Estimates from a network trained on simulations for possibly hypothetical materials:

formula & symmetry & method & bulk over shear modulus \\
\hline
CrSb2 & C2/c, No. 15 & ML-r2SCAN meta-GGA & 1.96 \\
Hf6As2Se & R-3m, No. 166 & ML-r2SCAN meta-GGA & 1.99 \\
Li5V4Fe & P4/mmm, No. 123 & ML-r2SCAN meta-GGA & 1.52 \\
Hg2Sr2Sb3 & C2/m, No. 12 & ML-r²SCAN+rVV10 & 1.94 \\
Hf2PuS6 & C2/m & ML-r²SCAN+rVV10 & 1.80 \\
YSc4Pd5 & P4/mmm & ML-r2SCAN meta-GGA & 2.87 \\
Ni2Mn3W(PO4)6 & P1 & ML-r²SCAN+U & 2.89 \\
Y3TiAl8 & R3m & ML-r2SCAN meta-GGA & 1.215 \\
Zr2Ni2Lu & I4/mmm, No. 139 & ML-r2SCAN meta-GGA & 3.07 \\
PdCa2Ge3 & P6/mmm, No. 191 & ML-r2SCAN meta-GGA & 1.63 \\
Cu5Pt6Ni & P2/m, No. 10 & ML-r2SCAN meta-GGA & 3.01 \\
Fe4Cu3Ti & P4/mmm, No. 123 & ML-r2SCAN meta-GGA & 2.76 \\